Estimated by a model fitted to DFT

We ran ML-estimated HSE06 on a pair made of a zirconium dopant on a gallium site and the carbon interstitial in zinc blende GaAs (F$\bar{4}$3m, No. 216) and found that its binding energy (positive if they attract) (Fermi level at the conduction band's bottom) is 0.89 eV.
We ran ML-predicted r2SCAN on migration of the Br$_\text{O}$–Va$_\text{O}$ pair in polar orthorhombic HfO$_2$ (+1 charge state) and found that its migration barrier is 2.7 eV.
When platinum interstitial migration in rock salt MgO (+2 charge state) is calculated with ML-predicted HSE06, the migration barrier is 1.31 eV.
We ran ML-HSE06 on a pair made of an oxygen dopant on a tellurium site and a tungsten dopant on a cadmium site in zinc blende CdTe and found that its binding energy (positive if they attract) (O_Te(0) + W_Cd(0) → O_Te–W_Cd(0)) is 0.29 eV.
When a pair made of a manganese dopant on a gallium site and the cobalt interstitial in wurtzite GaN is calculated with ML-predicted HSE06 (remark: shallow levels aren't counted), the transition level above valence band (+2/+1) is 0.98 eV.
We ran ML-predicted HSE06 on a pair made of a silver dopant on an aluminum site and a selenium dopant on an oxygen site in α-Al$_2$O$_3$ and found that its binding energy (positive if they attract) (Ag_Al(+1) + Se_O(+2) → Ag_Al–Se_O(+3)) is 2.68 eV.
We ran surrogate HSE06 on Ni migration by the interstitial mechanism in TiO2 (I41/amd) (anatase, charge 0) and found that its migration barrier is 0.63 eV.
When a pair made of a carbon dopant on a hafnium site and a titanium dopant on a hafnium site in zircon-type HfSiO$_4$ is calculated with ML-predicted HSE06, the binding energy (positive if they attract) (C_Hf(+3) + Ti_Hf(0) → C_Hf–Ti_Hf(+3)) is 0.18 eV.
We ran estimated r2SCAN on migration of the Sb$_\text{Au}$–Va$_\text{Au}$ pair in fcc Au and found that its migration barrier is 0.63 eV.
We ran ML-predicted HSE06 on interstitial Fe next to interstitial O in diamond cubic Si (Fd-3m) (remark: shallow levels aren't counted) and found that its transition level above valence band (+1/0) is 0.75 eV.
We ran surrogate HSE06 on Ca on Al's site next to Fe on Al's site in wurtzite AlN (P63mc) and found that its binding energy (positive if they attract) (Fermi level at the conduction band's bottom) is -0.43 eV.
We ran ML-HSE06 on a pair made of an aluminum dopant on a carbon site and the cobalt interstitial in 4H-SiC (P6$_3$mc, No. 186) and found that its binding energy (positive if they attract) (Al_C(-1) + Co_i(0) → Al_C–Co_i(-1)) is 0.49 eV.
When a pair made of a bromine dopant on an oxygen site and a vacant zirconium site in ordered Hf$_{0.5}$Zr$_{0.5}$O$_2$ (Pc, No. 7) (long-range-ordered alloy) is calculated with ML-estimated HSE06 (remark: shallow levels aren't counted), the transition level above valence band (-1/-3) is 2.19 eV.
We ran ML-predicted HSE06 on a pair made of a magnesium dopant on a tin site and the hydrogen interstitial in rutile SnO$_2$ (remark: shallow levels aren't counted) and found that its transition level below conduction band (0/-1) is 1.98 eV.
We ran surrogate HSE06 on a pair made of a germanium dopant on a beryllium site and an yttrium dopant on a beryllium site in wurtzite BeO and found that its binding energy (positive if they attract) (Ge_Be(+2) + Y_Be(+1) → Ge_Be–Y_Be(+3)) is -1.3 eV.
When a pair made of a phosphorus substitutional and the lithium interstitial in diamond-cubic Ge (Fd$\bar{3}$m, No. 227) is calculated with ML-estimated HSE06, the binding energy (positive if they attract) (P_Ge(+1) + Li_i(+1) → P_Ge–Li_i(+2)) is -0.38 eV.
When a pair made of an indium dopant on a tungsten site and a nitrogen dopant on a sulfur site in 2H-WS$_2$ is calculated with surrogate HSE06, the binding energy (positive if they attract) (Fermi level at the conduction band's bottom) is -0.89 eV.
We ran ML-estimated HSE06 on a pair made of an oxygen dopant on a phosphorus site and the potassium interstitial in zinc blende InP and found that its binding energy (positive if they attract) (O_P(+1) + K_i(+1) → O_P–K_i(+2)) is -0.09 eV.
We ran estimated HSE06 on a pair made of a manganese dopant on a gallium site and the nitrogen interstitial in β-Ga$_2$O$_3$ (remark: shallow levels aren't counted) and found that its transition level above valence band (+3/+2) is 0.76 eV.
When a pair made of a strontium dopant on a germanium site and a native germanium interstitial in alpha-quartz GeO$_2$ is calculated with ML-estimated HSE06, the binding energy (positive if they attract) (Sr_Ge(-1) + Ge_i(+2) → Sr_Ge–Ge_i(+1)) is 3.14 eV.
We ran ML-r2SCAN on vanadium migration by the interstitial mechanism in MoS2 (P63/mmc) (bulk 2H, charge +2) and found that its migration barrier is 1.42 eV.
We ran ML-HSE06 on a pair made of a nitrogen dopant on an antimony site and a zirconium dopant on a gallium site in zinc blende GaSb (F$\bar{4}$3m, No. 216) and found that its binding energy (positive if they attract) (N_Sb(0) + Zr_Ga(+1) → N_Sb–Zr_Ga(+1)) is 0.36 eV.
When a pair made of a phosphorus dopant on an oxygen site and a vacant zirconium site in baddeleyite (ZrO$_2$) is calculated with ML-predicted HSE06 (remark: shallow levels aren't counted), the transition level above valence band (+5/+3) is 1.54 eV.
We ran ML-estimated HSE06 on Br on O's site next to P on Sc's site in cubic Sc2O3 (Ia-3) (remark: shallow levels aren't counted) and found that its transition level above valence band (+5/+3) is 0.05 eV.
When a pair made of a beryllium dopant on a boron site and a tungsten dopant on a boron site in h-BN is calculated with ML-predicted HSE06, the binding energy (positive if they attract) (Fermi level at mid-gap) is 1.23 eV.
When Cu on Ga's site next to N on P's site in zinc-blende GaP (F-43m) is calculated with ML-HSE06, the binding energy (positive if they attract) (Cu_Ga(0) + N_P(0) → Cu_Ga–N_P(0)) is 0.21 eV.
When Ca on La's site next to S on O's site in rhombohedral LaAlO3 (R-3c) is calculated with ML-HSE06, the binding energy (positive if they attract) (Ca_La(-1) + S_O(+4) → Ca_La–S_O(+3)) is 1.18 eV.
We ran ML-HSE06 on Li on Si's site next to interstitial Cu in alpha-quartz SiO2 (P3221) and found that its binding energy (positive if they attract) (between neutral defects) is 7.77 eV.
We ran estimated HSE06 on a pair made of an iron dopant on a germanium site and a phosphorus dopant on a silicon site in zinc blende Si$_{0.5}$Ge$_{0.5}$ (long-range-ordered alloy) and found that its binding energy (positive if they attract) (between neutral defects) is 0.4 eV.
We ran ML-HSE06 on Al on La's site next to As on La's site in hexagonal La2O3 (P-3m1) (remark: shallow levels aren't counted) and found that its transition level above valence band (+2/0) is 2.62 eV.
When a pair made of a lithium dopant on a zinc site and the copper interstitial in B4 ZnO is calculated with ML-HSE06 (remark: shallow levels aren't counted), the transition level above valence band (+1/0) is 1.67 eV.